Q: What does ML-DFT-r2SCAN give for Sn7Mo in Cmmm?
A: The width of hyperbolic range is 0.000 eV.

Task: estimate the ML-DFT-r2SCAN result for LaAg<sub>6</sub>In in P4/mmm, tetragonal.
Answer: width of hyperbolic range 0.000 eV

Q: What does ML-DFT-r2SCAN give for La3Ni2Ru4 in P-1?
A: The width of hyperbolic range is 0.000 eV.

Q: What does ML-DFT-r2SCAN give for Hf<sub>2</sub>MnPd<sub>9</sub> in P4/mmm, tetragonal?
A: The width of hyperbolic range is 0.000 eV.

Q: What does ML-DFT-r2SCAN give for TiMo2Si6 in C222?
A: The width of hyperbolic range is 0.000 eV.

Task: estimate the ML-DFT-r2SCAN result for Ti<sub>2</sub>Co<sub>3</sub>Mg in P4/mmm, tetragonal.
Answer: width of hyperbolic range 0.000 eV

Task: estimate the ML-DFT-r2SCAN result for NbSi4Pd in C2/m.
Answer: width of hyperbolic range 0.000 eV

Q: What does ML-DFT-r2SCAN give for AgAuIn in P42/mmc?
A: The width of hyperbolic range is 0.000 eV.

Q: What does ML-DFT-r2SCAN give for Dy<sub>5</sub>Ti<sub>4</sub>SiHg<sub>2</sub>BiP<sub>3</sub> in I4/mcm, tetragonal?
A: The width of hyperbolic range is 0.000 eV.

Task: estimate the ML-DFT-r2SCAN result for Ba<sub>2</sub>MgAu<sub>3</sub> in Fmmm, orthorhombic.
Answer: width of hyperbolic range 0.000 eV

Task: estimate the ML-DFT-r2SCAN result for VWIr<sub>6</sub> in P4/mmm, tetragonal.
Answer: width of hyperbolic range 0.000 eV

Task: estimate the ML-DFT-r2SCAN result for La2Sc8Zn2FeRu3 in Pmm2.
Answer: width of hyperbolic range 0.000 eV

Q: What does ML-DFT-r2SCAN give for ZnGe<sub>3</sub>As<sub>4</sub>Pd<sub>17</sub> in R3m, rhombohedral?
A: The width of hyperbolic range is 0.000 eV.

Q: What does ML-DFT-r2SCAN give for Ti12CoAs4Rh in P21/c?
A: The width of hyperbolic range is 0.000 eV.

Q: What does ML-DFT-r2SCAN give for Zr<sub>2</sub>NbGe<sub>6</sub> in C222, orthorhombic?
A: The width of hyperbolic range is 0.000 eV.

Q: What does ML-DFT-r2SCAN give for Hf<sub>2</sub>AuC in Cmcm, orthorhombic?
A: The width of hyperbolic range is 0.000 eV.

Q: What does ML-DFT-r2SCAN give for HfZrTlSi in P2<sub>1</sub>/m, monoclinic?
A: The width of hyperbolic range is 0.000 eV.

Q: What does ML-DFT-r2SCAN give for Sc<sub>6</sub>Ga<sub>2</sub>SnB<sub>2</sub>Ir<sub>4</sub> in Imm2, orthorhombic?
A: The width of hyperbolic range is 0.018 eV.

Q: What does ML-DFT-r2SCAN give for Ba<sub>4</sub>La<sub>2</sub>ScZn<sub>3</sub> in P-42m, tetragonal?
A: The width of hyperbolic range is 0.000 eV.

Q: What does ML-DFT-r2SCAN give for Y<sub>2</sub>Pd<sub>3</sub>In<sub>4</sub>Ti in P-4m2, tetragonal?
A: The width of hyperbolic range is 0.000 eV.

Q: What does ML-DFT-r2SCAN give for YGaS in Pnma, orthorhombic?
A: The width of hyperbolic range is 0.002 eV.

Task: estimate the ML-DFT-r2SCAN result for Ce<sub>2</sub>Ag<sub>4</sub>AlSi<sub>3</sub> in P-4m2, tetragonal.
Answer: width of hyperbolic range 0.000 eV

Task: estimate the ML-DFT-r2SCAN result for La<sub>3</sub>Pt<sub>4</sub>Si<sub>4</sub> in Immm, orthorhombic.
Answer: width of hyperbolic range 0.000 eV

Q: What does ML-DFT-r2SCAN give for NbZnCoPdPt5 in Imm2?
A: The width of hyperbolic range is 0.000 eV.